Estimated by a model fitted to DFT

formula  symmetry  case  theory  result
2H-molybdenum(IV) sulfide  -  (C_S–I_S) defect complex  ML-predicted HSE06  binding energy (positive if they attract) (C_S(0) + I_S(+1) → C_S–I_S(+1)) 0.19 eV
cubic boron arsenide  -  (C_As–Kᵢ) defect complex  estimated HSE06  binding energy (positive if they attract) (between neutral defects) 2.53 eV
β-silicon nitride  -  (Re_Si–Te_N) defect complex  ML-HSE06  binding energy (positive if they attract) (between neutral defects) 2.68 eV
gallium(III) nitride  -  (Cd_Ga–Hf_Ga) defect complex  ML-HSE06  binding energy (positive if they attract) (Cd_Ga(-1) + Hf_Ga(+1) → Cd_Ga–Hf_Ga(0)) 0.56 eV
4H-SiC  P63mc  vanadium (V, which isn't a vacancy) on C's site next to interstitial F  ML-estimated HSE06  binding energy (positive if they attract) (vanadium_C(+1) + F_i(+1) → vanadium_C–F_i(+2)) 1.15 eV
wurtzite ZnO  P63mc  B on Zn's site next to Cu on Zn's site  ML-predicted HSE06  binding energy (positive if they attract) (Fermi level at the conduction band's bottom) 0.51 eV
polar orthorhombic hafnium dioxide  Pca2₁  (Nb_Hf–Coᵢ) defect complex  surrogate HSE06  binding energy (positive if they attract) (between neutral defects) 0.7 eV
diamond-cubic Ge  Fd-3m  P on Ge's site next to interstitial Ni  surrogate HSE06  binding energy (positive if they attract) (Fermi level at the valence band's top) 0.02 eV
monoclinic zirconium oxide  P2₁/c  (C_Zr–F_O) defect complex  estimated HSE06  binding energy (positive if they attract) (C_Zr(-2) + F_O(+1) → C_Zr–F_O(-1)) 0.96 eV
InGaZnO4  P2/m  Al on Zn's site next to As on Zn's site, an ordered alloy  ML-HSE06  binding energy (positive if they attract) (Al_Zn(+1) + As_Zn(+3) → Al_Zn–As_Zn(+4)) -0.94 eV
aluminum nitride  -  (Mo_Al–Crᵢ) defect complex  ML-HSE06  binding energy (positive if they attract) (Mo_Al(+2) + Cr_i(+2) → Mo_Al–Cr_i(+4)) -1.63 eV
sinoite (disilicon dinitride oxide)  -  (Ga_O–S_O) defect complex  estimated HSE06  binding energy (positive if they attract) (Ga_O(-2) + S_O(0) → Ga_O–S_O(-2)) 0.54 eV